# Surrogate-model predictions (not first-principles results)

compound  symmetry  system  theory  remark  result
ZrCdTlF7  Cmcm  -  ML-DFT-r2SCAN  -  bulk modulus 58 GPa
olivine-type InYbCaS4  -  -  ML-r2SCAN+rVV10  -  electron effective mass 15.5 m_e
ZrVSi contact on InGaP2(001)  -  -  ML-DFT-r2SCAN  -  interface energy -0.38 J/m²
bilayer ScCl3  -  -  ML-r2SCAN+rVV10  this method failed a lab check  work of separation 0.162 J/m²
NbPt2 contact on InP(110)  -  -  ML-DFT-r2SCAN  -  interface energy 0.82 J/m²
Pt2Rh3Fe4  Pm-3m  -  ML-DFT-r2SCAN  -  plasma frequency 5.02 eV
IrO2 contact on diamond(001)  -  -  ML-r2SCAN with HSE06 band edges  this method failed a lab check  electron barrier 4.03 eV
AcSi2O6  P21  -  ML-HSE06, on the structure from r2SCAN+U  -  electronic permittivity 2.83
Al15OsCo15B  Cm  -  ML-DFT-PBEsol  -  formation energy -0.58 eV/atom
P63/mmc Ti(0001) on P42/mnm MgF2(110)  -  -  ML-r2SCAN+rVV10  this method failed a lab check  work of separation 1.08 J/m²
ZnCaSi3O8  P-1  (20-1) slab, from the bulk band edges  ML-DFT-HSE06  -  ionization potential 8.43 eV
MgCN2  P63/mmc  K on Mg's site  ML-r2SCAN with HSE06 band edges  further charges may be stable  transition level above valence band (0/-1) 1.08 eV
Si(100) [Fd-3m] grown on Na2S(111) [Fm-3m]  -  -  ML-r2SCAN+rVV10 with HSE06 band edges  -  valence offset (film less substrate) 2.14 eV
film of MoSi2(110) [I4/mmm] on WS2(0001) [P63/mmc]  -  -  ML-r2SCAN+rVV10  this method failed a lab check  work of separation 0.65 J/m²
HfS2  P63/mmc  Ga_S  ML-DFT-HSE06  further charges may be stable  transition level above valence band (+1/0) 1.57 eV
Zn4TeSe2S  I-42m  (102) slab  ML-DFT-r2SCAN  -  ionization potential 5.87 eV